ML estimates for known or invented materials.

| crystal | theory | unrelaxed interfacial cleavage energy [J/m2] |
|---|---|---|
| Zn (10-10) contact to 1L-SnS2 | ML-r2SCAN+rVV10 | 0.5 |
| ZrSiS contact to 1L-MoSe2 | ML-r2SCAN+rVV10 | 0.3 |